ML estimates for materials that may not exist:

Sr₃TeO₄I₂ [Amm2] / ML-r2SCAN+U and HSE06 / optical dielectric constant 3.66